Machine-learning estimates, not calculations

GeO2 (P3121), interstitial Mn diffusion, α-quartz, charge +3; ML-r2SCAN; migration barrier: 0.41 eV
zinc-blende GaAs (F-43m), complex of Cl in place of one As atom and Si replacing an As atom; estimated HSE06; binding energy (positive if they attract) (Fermi level at the valence band's top): 0.58 eV
bixbyite In2O3, As_O-Cl_i pair; ML-estimated HSE06 (remark: shallow levels aren't counted); +6/+4 level below the conduction band minimum: 1.72 eV
zinc-blende SiGe (F-43m), Al_Ge substitutional defect directly beside the Al-on-Si substitution, an ordered alloy; ML-HSE06 (remark: shallow levels aren't counted); charge transition level (0/-1) below the conduction band minimum: 0.98 eV